Surrogate-model predictions

| Formula | Symmetry | Case | Functional | Remark | Result |
|---|---|---|---|---|---|
| wurtzite AlN | - | substitutional carbon on the nitrogen sublattice beside carbon replacing an aluminum atom | estimated HSE06 | shallow levels aren't counted | transition level above valence band (0/-2) 4.6 eV |
| o-HfO2 | Pca21 | La-on-Hf substitution in the first coordination shell of Li at an interstitial site | ML-HSE06 | shallow levels aren't counted | +2/+1 charge-state transition energy above the VBM 0.48 eV |
| diamond cubic Si | - | complex of a single Be interstitial and one Be atom in an interstitial position at nearest-neighbour separation | ML-estimated HSE06 | shallow levels aren't counted | thermodynamic charge transition level (+2/0) from the valence band 0.59 eV |
| 3C-SiC | F-43m | complex of a Sc_C substitution and interstitial Na | ML-estimated HSE06 | shallow levels aren't counted | +2/+1 charge-state transition energy above the VBM 0.7 eV |